# Output of a DFT surrogate for possibly hypothetical materials (not first-principles results)

the junction between SrHf$_{0.75}$Ti$_{0.25}$O$_{3}$ and lead titanate, (001) orientation, at the in-plane lattice constant of K$_{0.5}$Na$_{0.5}$NbO$_{3}$ was studied in an ML model of a dielectric-dependent hybrid with spin–orbit coupling (remark: this method failed a lab check), where its electron barrier from the first layer into the second equals -1.11 eV.